Machine-learning estimates, not calculations

With ML-HSE06, we obtain for the Y_{Al}-v_{La} associate in rhombohedral LaAlO3 (R-3c, no. 167) a binding energy Eb (neutral defects, > 0 is attractive) of 1.05 eV. With surrogate HSE06, we obtain for the Zn_{Ge}-Be_{i} associate in diamond-cubic Ge (Fd-3m, no. 227) a binding energy Eb ((Zn_{Ge}–Be_{i})^{×} from Zn_{Ge}′′ + Be_{i}^{••}, > 0 is attractive) of 1.58 eV. Calculations on the Ga_{i}-Li_{i} associate in α-GaN with surrogate HSE06 yield a binding energy Eb ((Ga_{i}–Li_{i})^{••••} from Ga_{i}^{•••} + Li_{i}^{•}, > 0 is attractive) of -1.02 eV. Calculations on the Ga_{Ge}-Ni_{i} associate in tetragonal GeO2 with ML-HSE06 yield a binding energy Eb ((Ga_{Ge}–Ni_{i})′ from Ga_{Ge}′ + Ni_{i}^{×}, > 0 is attractive) of 0.24 eV. Calculations on the Au_{Si}-Sn_{Si} associate in c-Si with ML-predicted HSE06 yield a binding energy Eb ((Au_{Si}–Sn_{Si})^{×} from Au_{Si}^{×} + Sn_{Si}^{×}, > 0 is attractive) of 0.22 eV. With estimated HSE06, we obtain for the C_{Zn}-Cu_{Zn} associate in cubic ZnSe a binding energy Eb (neutral defects, > 0 is attractive) of 1.11 eV. With estimated HSE06, we obtain for the F_{O}-Sb_{Ga} associate in beta-Ga2O3 (C2/m, no. 12) a binding energy Eb ((F_{O}–Sb_{Ga})^{•} from F_{O}^{•} + Sb_{Ga}^{×}, > 0 is attractive) of 0.44 eV. With surrogate HSE06, we obtain for the As_{P}-Te_{P} associate in cubic InP (F-43m, no. 216) a binding energy Eb ((As_{P}–Te_{P})^{•} from As_{P}^{×} + Te_{P}^{•}, > 0 is attractive) of -0.04 eV. With ML-predicted HSE06, we obtain for the Cu_{i}-H_{i} associate in monoclinic HfO2 a binding energy Eb ((Cu_{i}–H_{i})^{•••} from Cu_{i}^{••} + H_{i}^{•}, > 0 is attractive) of -0.32 eV. Calculations on W on Si's site next to interstitial C in 4H-SiC (P63mc) with ML-HSE06 yield a binding energy Eb (Fermi energy at the valence band edge, > 0 is attractive) of -1.17 eV. Calculations on the In_{Zr}-Nb_{Si} associate in ZrSiO4 (I4_1/amd, no. 141) with ML-estimated HSE06 yield a binding energy Eb ((In_{Zr}–Nb_{Si})′′ from In_{Zr}′ + Nb_{Si}′, > 0 is attractive) of -0.05 eV. Calculations on the K_{Si}-Sb_{Si} associate in α-quartz SiO2 with ML-estimated HSE06 yield a binding energy Eb (Fermi energy at the valence band edge, > 0 is attractive) of 0.24 eV. Calculations on the Nb_{In}-O_{i} associate in CuAu-I ordered In0.5Ga0.5As (P-4m2, no. 115) (ordered alloy) with ML-predicted HSE06 yield a binding energy Eb (Fermi energy at the conduction band edge, > 0 is attractive) of 0.35 eV. Calculations on Al on N's site next to Sc on Al's site in wurtzite AlN (P63mc) with ML-estimated HSE06 yield a binding energy Eb (Fermi energy at mid-gap, > 0 is attractive) of 0.72 eV. Calculations on the Cl_{O}-Be_{i} associate in hafnon (HfSiO4) with surrogate HSE06 yield a binding energy Eb (neutral defects, > 0 is attractive) of 0.75 eV. With surrogate HSE06, we obtain for the Na_{i}-O_{i} associate in beta-Si3N4 (P6_3/m, no. 176) a binding energy Eb (Fermi energy at mid-gap, > 0 is attractive) of 2.04 eV. With ML-predicted HSE06, we obtain for Re on In's site next to interstitial Ni in bixbyite In2O3 (Ia-3) a binding energy Eb ((Re_{In}–Ni_{i})^{••} from Re_{In}^{•} + Ni_{i}^{•}, > 0 is attractive) of 0.2 eV. Calculations on the Na_{Mg}-Cu_{i} associate in B1 MgO with surrogate HSE06 yield a binding energy Eb (neutral defects, > 0 is attractive) of 6.34 eV. Calculations on the Y_{Be}-N_{i} associate in wurtzite BeO (P6_3mc, no. 186) with ML-estimated HSE06 yield a binding energy Eb ((Y_{Be}–N_{i})^{••} from Y_{Be}^{•} + N_{i}^{•}, > 0 is attractive) of -0.38 eV. With ML-predicted HSE06, we obtain for the Cd_{Ga}-Ga_{Zn} associate in InGaZnO4 (P2/m, no. 10) (ordered alloy) a binding energy Eb ((Cd_{Ga}–Ga_{Zn})^{•} from Cd_{Ga}^{×} + Ga_{Zn}^{•}, > 0 is attractive) of 0.11 eV. With ML-estimated HSE06, we obtain for In on Zr's site next to Se on O's site in monoclinic ZrO2 (P21/c) a binding energy Eb (Fermi energy at mid-gap, > 0 is attractive) of 0.5 eV. With ML-estimated HSE06, we obtain for Br on C's site next to O on C's site in C (Fd-3m) a binding energy Eb ((Br_{C}–O_{C})′ from Br_{C}^{×} + O_{C}′, > 0 is attractive) of 5.98 eV. Calculations on a vacancy of N next to interstitial Na in h-BN (P63/mmc) with ML-estimated HSE06 yield a binding energy Eb ((v_{N}–Na_{i})^{×} from v_{N}′ + Na_{i}^{•}, > 0 is attractive) of 2.96 eV. With ML-estimated HSE06, we obtain for the B_{Sn}-Li_{i} associate in alpha-SnO (P4/nmm, no. 129) a binding energy Eb ((B_{Sn}–Li_{i})^{••} from B_{Sn}^{•} + Li_{i}^{•}, > 0 is attractive) of 0.27 eV.